Estimated by a model fitted to DFT

monoclinic Ga2O3, Si_{Ga}–Mn_{Ga} complex | surrogate hybrid DFT (HSE06) | pair binding energy for (Mn_{Ga}-Si_{Ga})^+3 formed from Mn_{Ga}^+2 + Si_{Ga}^+1 (isolated defects minus complex): -0.59 eV
hexagonal GaN, Nb_{Ga}–Fe_{Ga} complex | ML-hybrid DFT (HSE06) | pair binding energy for Fermi energy at the conduction band edge (isolated defects minus complex): 0.38 eV
Si-I, F_{i}–Be_{i} complex | ML-estimated hybrid DFT (HSE06) | pair binding energy for neutral pair from neutral constituents (isolated defects minus complex): 1.23 eV
zinc-blende GaAs in F-43m, V_{As}–Mo_{Ga} complex | estimated hybrid DFT (HSE06) | pair binding energy for Fermi energy at the conduction band edge (isolated defects minus complex): 1.24 eV
sapphire (Al2O3), Si_{Al}–Mn_{Al} complex | ML-predicted hybrid DFT (HSE06) | pair binding energy for (Mn_{Al}-Si_{Al})^+2 formed from Mn_{Al}^+1 + Si_{Al}^+1 (isolated defects minus complex): -0.26 eV
sphalerite ZnSe, Zr_{Zn}–Mo_{Zn} complex | ML-predicted hybrid DFT (HSE06) | pair binding energy for (Mo_{Zn}-Zr_{Zn})^+3 formed from Mo_{Zn}^+1 + Zr_{Zn}^+2 (isolated defects minus complex): -0.47 eV
sinoite (Si2N2O), N_{i}–Ga_{Si} complex | ML-predicted hybrid DFT (HSE06) | pair binding energy for (Ga_{Si}-N_{i})^+1 formed from Ga_{Si}^0 + N_{i}^+1 (isolated defects minus complex): 1.61 eV
cuprite (Cu2O), Na_{Cu}–Ca_{Cu} complex | estimated hybrid DFT (HSE06) | pair binding energy for Fermi energy at mid-gap (isolated defects minus complex): 0.19 eV
anatase TiO2 in I41/amd, C on O's site next to interstitial Li | ML-predicted hybrid DFT (HSE06) | pair binding energy for (C_{O}-Li_{i})^-1 formed from C_{O}^-2 + Li_{i}^+1 (isolated defects minus complex): 0.32 eV
α-quartz SiO2 in P3221, Be_{i}–Ga_{Si} complex | ML-predicted hybrid DFT (HSE06) | pair binding energy for (Ga_{Si}-Be_{i})^+1 formed from Ga_{Si}^-1 + Be_{i}^+2 (isolated defects minus complex): 3.01 eV
HfZrO4 in Pc, Ta_{Zr}–O_{Hf} complex, compositionally ordered alloy | ML-hybrid DFT (HSE06) | pair binding energy for (O_{Hf}-Ta_{Zr})^-1 formed from O_{Hf}^-2 + Ta_{Zr}^+1 (isolated defects minus complex): 0.76 eV
polar orthorhombic HfO2 in Pca21, S_{O}–F_{O} complex | ML-estimated hybrid DFT (HSE06) | pair binding energy for Fermi level at the host's own trapped hole's level (isolated defects minus complex): -1.23 eV
wurtzite AlN, Ti_{Al}–As_{N} complex | estimated hybrid DFT (HSE06) | pair binding energy for (As_{N}-Ti_{Al})^+3 formed from As_{N}^+2 + Ti_{Al}^+1 (isolated defects minus complex): -0.63 eV
2H-MoS2 in P63/mmc, Te on S's site next to a vacancy of S | ML-estimated hybrid DFT (HSE06) | pair binding energy for (Te_{S}-V_{S})^-2 formed from Te_{S}^0 + V_{S}^-2 (isolated defects minus complex): 0.35 eV
3C-GaP, S_{P}–Na_{Ga} complex | ML-estimated hybrid DFT (HSE06) | pair binding energy for neutral pair from neutral constituents (isolated defects minus complex): 3.04 eV
C in Fd-3m, Li_{i}–Al_{C} complex | ML-estimated hybrid DFT (HSE06) | pair binding energy for (Al_{C}-Li_{i})^0 formed from Al_{C}^-1 + Li_{i}^+1 (isolated defects minus complex): 1.92 eV
zinc-blende ZnS, vanadium interstitial neighboring an iron interstitial | ML-estimated hybrid DFT (HSE06) | pair binding energy for neutral pair from neutral constituents (isolated defects minus complex): 0.64 eV
wurtzite ZnO in P63mc, Ag on Zn's site next to Cu on Zn's site | ML-hybrid DFT (HSE06) | pair binding energy for (Ag_{Zn}-Cu_{Zn})^+1 formed from Ag_{Zn}^+1 + Cu_{Zn}^0 (isolated defects minus complex): 0.25 eV
wurtzite BeO, V_{Be}–Se_{O} complex | estimated hybrid DFT (HSE06) | pair binding energy for Fermi energy at the conduction band edge (isolated defects minus complex): 0.47 eV
beta-Si3N4 in P63/m, B on Si's site next to C on Si's site | ML-hybrid DFT (HSE06) | pair binding energy for (B_{Si}-C_{Si})^-1 formed from B_{Si}^-1 + C_{Si}^0 (isolated defects minus complex): 0.07 eV
4H-SiC, Si_{C}–Na_{Si} complex | surrogate hybrid DFT (HSE06) | pair binding energy for (Na_{Si}-Si_{C})^0 formed from Na_{Si}^0 + Si_{C}^0 (isolated defects minus complex): 1.7 eV
InGaZnO4 in P2/m, Sr_{Zn}–Mn_{Ga} complex, compositionally ordered alloy | ML-estimated hybrid DFT (HSE06) | pair binding energy for (Mn_{Ga}-Sr_{Zn})^+2 formed from Mn_{Ga}^+2 + Sr_{Zn}^0 (isolated defects minus complex): 0.16 eV
monoclinic ZrO2, Li_{i}–Ga_{Zr} complex | estimated hybrid DFT (HSE06) | pair binding energy for (Ga_{Zr}-Li_{i})^0 formed from Ga_{Zr}^-1 + Li_{i}^+1 (isolated defects minus complex): 0.84 eV
cubic InP in F-43m, Co_{i}–S_{P} complex | ML-estimated hybrid DFT (HSE06) | pair binding energy for (S_{P}-Co_{i})^+2 formed from S_{P}^+1 + Co_{i}^+1 (isolated defects minus complex): -0.36 eV